Read every value below as a machine-learned estimate of what the stated method would give, not as a calculation or measurement. Some random noise has been added.

The binding energy of the complex (neutral defects, energy cost of separating the pair) obtained with surrogate HSE for the complex formed by Y at the Ge position and an interstitial Cu atom in zinc-blende Si0.5Ge0.5 (ordered mixed crystal) is 2.3 eV.
What does surrogate HSE give for the binding energy (positive if they attract) (between neutral defects) of the C_i-In_Sn associate in α-SnO (P4/nmm, #129)? 1.4 eV.
For a system consisting of RuAl(110) in contact with CaF2(110) across an interface containing 3.6 atoms of F per square nanometre (remark: this method failed a lab check: a work of adhesion's change between two substrates), the surrogate r²SCAN+rVV10 relaxed adhesion energy (work per area to split the interface, minimized over which surface keeps the impurity) is about 0.7 J/m².
Estimated Eb for neutral pair from neutral constituents (energy released on pairing) for copper in an interstitial position neighboring molybdenum in an interstitial position in zinc monoxide (ZnO) (surrogate HSE): 1.21 eV.
Q: What is the surrogate r²SCAN relaxed separation work (lower of the values for leaving the impurity on the film or on the substrate) for a film of Pt(111) on VN(001) with 3.3 atoms/nm² of F at the interface (remark: not checked against measurements)? A: 0.21 J/m².
Within surrogate r²SCAN, the bulk-to-interface segregation energy for Zn on a host lattice site at the plane of contact between VNi2 and Ge(001) (remark: an idealized interface) comes to about -1.3 eV.
In the case of CuZn(110) bonded to baddeleyite-structured HfO2(111) with 4.1 atoms of Cl per square nanometre in between (remark: not checked against measurements), the interfacial work of separation from surrogate r²SCAN is 0.3 J/m².
The interfacial work of separation (both surfaces relaxed, impurity retained by the one that binds it more strongly) that surrogate r²SCAN assigns to Cd(0001) in contact with B-terminated ScB2(11-21) across an interface containing 7.2e14 H atoms per square centimetre (remark: not checked against measurements) is 0.6 J/m².
Note on a complex of Mg substituting for Si and Na substituting for Ge in zinc-blende SiGe (F4̄3m, ordered alloy): E_bind (neutral pair from neutral constituents, positive if bound) with surrogate HSE is about 1.90 eV.
The surrogate HSE number for the total neutral-cluster binding energy of a monovacancy with one Bi and one Al substituted in its first shell in diamond-cubic germanium is about 2.03 eV.
The surrogate r²SCAN+rVV10 prediction for the relaxed interfacial work of separation of an interface holding 9.6 atoms of N per square nanometre between Ag(111) and Ta-terminated tungsten carbide-structured TaN(0001) (remark: this method has passed no lab check, and failed one on pairs that react) is 1.3 J/m².
Our surrogate HSE estimate of the pairing energy for neutral defects (> 0 is attractive) for a pair made of a substitutional tantalum impurity at the scandium site and a substitutional germanium impurity at the scandium site (Ta_Sc–Ge_Sc) in cubic Sc2O3 is 0.24 eV.
The dopant segregation energy (positive if the dopant prefers the semiconductor interior to every interface site) that surrogate r²SCAN assigns to Mo3Si (A15) on SiGe(110) with one Hf atom in an interstitial position at the interface (remark: an idealized interface) is about -2.72 eV.
For a system consisting of one Mo atom in an interstitial position where Os meets Si(110) (remark: an idealized interface), the surrogate r²SCAN best-site segregation energy (interface minus semiconductor interior) is -2.6 eV.
The surrogate r²SCAN+rVV10 functional places the relaxed separation energy per unit area for Au(111)/YVO4(100) with 1.1e15 atoms/cm² of S between film and substrate (remark: this method failed a lab check: a work of adhesion's change between two substrates) at about 0.4 J/m².
[surrogate HSE] The incremental binding energy (separate cluster and interstitial minus the combined complex, all neutral) for a single Ni interstitial bound to a dopant-vacancy complex of composition GaV in diamond cubic Si is about 3.4 eV.
